| compound | symmetry | case | method | frequency below which heat is carried (50%) [cm-1] |
|---|---|---|---|---|
| barium phosphide (Ba3P4) | Fdd2, No. 43 | temperature: 300 K | ML-r²SCAN | 30.3 |